ML-r2SCAN+rVV10 predicts that Cd2CsLaS7Zn3 in Pccm, #49 has a modulus of rigidity of 20.4 GPa. ML-r2SCAN meta-GGA gives As2Co3Ge4Mg in P-4m2, #115 a modulus of rigidity of 47.4 GPa. ML-r2SCAN meta-GGA predicts that Ca3Sb4Y2 in Pc, #7 has a modulus of rigidity of 29.3 GPa. ML-r2SCAN meta-GGA predicts that Ba2C3MgO9 in P31c, #159 has a modulus of rigidity of 30.8 GPa. ML-r2SCAN+rVV10 gives Cu2S2SnTe2Zn in P1, #1 a modulus of rigidity of 27.4 GPa. ML-r2SCAN meta-GGA gives La3O6Tl in Cmc2_1, #36 a modulus of rigidity of 41.0 GPa. ML-r2SCAN meta-GGA predicts that Ag2Al2Y in P4/nmm, #129 has a modulus of rigidity of 30.9 GPa. ML-r2SCAN+rVV10 gives Cs3PaS6Sr2 in C2/m, #12 a modulus of rigidity of 20.3 GPa.